# Neural-network predictions (not first-principles results)

* BiZn24V15O64 (space group Cm): ML-r2SCAN (remark: without LO-TO splitting) highest Γ-point phonon frequency 934 cm^-1
* amorphous AlZrOxNy (Al:Zr = 68:32, O:N = 16:84): ML-r2SCAN (remark: a learned potential made the glass) static k value 16.4